Machine-learning estimates for materials that may not exist

Calculations on a Ge₀.₅Si₀.₅Se₁.₂₂N₀.₅₂ gate dielectric on Si₃Ge with ML-r2SCAN with hybrid band edges (remark: a learned potential made the glass; this method failed a lab check) yield a conduction band offset (Ge₀.₅Si₀.₅Se₁.₂₂N₀.₅₂ minus Si₃Ge) of 1.25 eV.
Calculations on tetragonal Mg₂ZnGe₂O₇ (P-42₁m, tetragonal) with ML-DFT (r2SCAN) yield a G of 37.4 GPa.
With ML-r2SCAN with HSE06's shift, we obtain for Sn₁₄Sb₂₂Se₅₁Te₁₃ glass (remark: a learned potential made the glass; this method failed a lab check) an estimated Tauc gap of 0.99 eV.
Calculations on hexagonal Na₃HTe (P6₃/mmc, hexagonal) with ML-DFT (r2SCAN) yield a static k value of 10.0.
With ML-r2SCAN+D4, we obtain for the (100) surface of Y6(NH2)2Ta5 (C2/m) an E_vac − E_F of 3.26 eV.
Calculations on triclinic SrLaO(OH)Se (P-1, triclinic) with ML-r2SCANh yield a static k value of 12.9.
Calculations on PuBe12Ga9Cu3Ni5 (Im-3m) with ML-DFT (r2SCAN) yield an estimated energy gap of 0.00 eV.
Calculations on 59Bi₂O₃–17.1Ta₂O₅–14.3Ga₂O₃–9.5PbO glass (mol%) with ML-r2SCAN with HSE06's shift (remark: a learned potential made the glass; this method failed a lab check) yield an estimated Tauc gap of 3.49 eV.
Calculations on non-crystalline Ga₈₉C₁₁ (2.280 g/cc) with ML-r2SCAN+rVV10 (remark: a learned potential made the glass) yield a formation energy per atom (E_form) of 0.18 eV/atom.
With ML-DFT (r2SCAN), we obtain for La2Ni3 on Si(001), with segregated Er an interface energy per unit area of -1.17 J m⁻².
With ML-DD-RSH-CAM, we obtain for Tm on Mg's site in Mg3ZnSi3As6Te (R3) (remark: further charges may be stable; 4f levels left out) a trap level E_t − E_v (1+/0) of 2.01 eV.
Calculations on 2L-Ga₂Te₄S₃Cl₂ with ML-r2SCAN+rVV10 (remark: this method failed a lab check) yield an ideal work of separation of 0.270 J m⁻².